Estimates for ideal, clean interfaces

With surrogate r2SCAN+rVV10, we obtain for a film of LuS(100) on SrGa₄(112) a work of separation of 1.2 J/m².
With surrogate r2SCAN+rVV10, we obtain for a film of ZrSi₂(021) on V(110) a work of separation of 4.3 J/m².
With surrogate r2SCAN+rVV10, we obtain for a film of ThTe(110) on Mn₃Ga(001) a work of separation of 2.4 J/m².
Calculations on a film of V₃B₄(001) on Mo₃Si(100) with surrogate r2SCAN+rVV10 yield a work of separation of 4.7 J/m².
With surrogate r2SCAN+rVV10, we obtain for a film of MgTiO₃(01-12) on LaN(100) a work of separation of 2.7 J/m².
Calculations on a Na(110)/Si-terminated RuSi(111) stack with surrogate r2SCAN+rVV10 (remark: this method has passed no lab check, and failed one on pairs that react) yield a work of separation of 1.6 J/m².
Calculations on a film of Ag₂SO₄(001) on LaYO₃(110) with surrogate r2SCAN+rVV10 yield a work of separation of 1.5 J/m².
With surrogate r2SCAN+rVV10, we obtain for P63/mmc WB2(0001) on Fm-3m HfB12(100) a work of separation of 5.8 J/m².
Calculations on Co(0001) on SiC(10−10) (4H structure) with surrogate r2SCAN+rVV10 (remark: this method failed its lab check) yield a work of separation of 3.3 J/m².
Calculations on a film of GaP(110) on TlInS₂(10-12) with surrogate r2SCAN+rVV10 yield a work of separation of 0.8 J/m².
With surrogate r2SCAN+rVV10, we obtain for a film of tetragonal YSi₂(001) on ScGe(010) a work of separation of 2.2 J/m².
With surrogate r2SCAN+rVV10, we obtain for a film of LiH(100) on BaSnO₃(110) a work of separation of 0.9 J/m².
With surrogate r2SCAN+rVV10, we obtain for a film of monoclinic MoO₂(100) on TaO₂(100) a work of separation of 3.3 J/m².
Calculations on a film of YB₄(100) on c-BN(110) with surrogate r2SCAN+rVV10 (remark: this method failed a lab check: work of separation) yield a work of separation of 1.7 J/m².
Calculations on I4/mcm Ta5Si3(211) on P4/mmm TaRu(111) with surrogate r2SCAN+rVV10 yield a work of separation of 4.4 J/m².
With surrogate r2SCAN+rVV10, we obtain for a film of PdCu₃(100) on Nb₃Te₄(10-10) a work of separation of 1.8 J/m².
With surrogate r2SCAN+rVV10, we obtain for a film of Nb₃Pt(110) on FeAs₂(010) (remark: this method failed a lab check: work of separation) a work of separation of 3 J/m².
Calculations on a film of PbTe(100) on In₂Si₂O₇(010) with surrogate r2SCAN+rVV10 yield a work of separation of 0.9 J/m².
With surrogate r2SCAN+rVV10, we obtain for a film of NbB(010) on FeAl₆(001) a work of separation of 4.1 J/m².
With surrogate r2SCAN+rVV10, we obtain for a film of LaRhO₃(100) on ZnF₂(100) a work of separation of 1.8 J/m².
With surrogate r2SCAN+rVV10, we obtain for a film of Sr₂Ru₃O₁₀(10-1) on NaCl(100) (remark: this method failed a lab check: work of separation) a work of separation of 0.4 J/m².
With surrogate r2SCAN+rVV10, we obtain for P63/mmc Tm(0001) on Cmce LaOS(110) (remark: this method failed a lab check: work of separation) a work of separation of 2.9 J/m².
With surrogate r2SCAN+rVV10, we obtain for a film of PrCd(100) on BaAl₂O₄(0001) (remark: this method failed a lab check: work of separation) a work of separation of 1.8 J/m².
With surrogate r2SCAN+rVV10, we obtain for a film of Ag(111) on AlNbO₄(110) (remark: this method failed a lab check: work of separation) a work of separation of 0.7 J/m².